Estimates, from a fitted model

ML-estimated room-temperature thermal conductivity [W/(m K)]
Eu3Bi4Cu3, 2.2
SmHoO3 (Pnma, no. 62), 2.1
CuPd7O12, 9
LiMnTe2, 6.6
ReTe3Cl5, 1.0
K3Y2ScW3O15, 1.6
Hf2Nb3Ga3O16, 2.5
CoSbO, 6.3
Fe3Ge2O6 (P-31c, no. 163), 3.9
Nd2Ge2S7 (P41), 1.0
RbSm3Br10, 0.42
InGeSe3, 1.5
Ce2WO5, 3.1
BeAl1.98Cr0.02O4, 29
YbSc2Sb2, 2.8
MgGeAs2, 8